| Crystal | Space group | Theory | E_f [eV atom⁻¹] |
|---|---|---|---|
| tetragonal InAgMg2Se4 | I-42m | ML-r²SCAN | -1.0 |
| monoclinic Ca3Ga2Ge3O12 | C2 | ML-r²SCAN | -2.4 |
| orthorhombic Gd2Ni | Pnma | ML-r²SCAN | -0.2 |
| Ca2Y | I4/mmm | ML-r²SCAN | 0.1 |